A fitted model's guesses

ML-DFT (r2SCAN) run on Mg3Zn8Sn in P3m1, no. 156 finished: shear elastic modulus = 23 GPa
ML-DFT (r2SCAN) run on La5Ga5IrRh in C2/m, no. 12 finished: shear elastic modulus = 26 GPa
ML-DFT (r2SCAN) run on Sc23Ir20 in R-3m, no. 166 finished: shear elastic modulus = 70 GPa
ML-DFT (r2SCAN) run on SiTi2Ta in Pc, no. 7 finished: shear elastic modulus = 88 GPa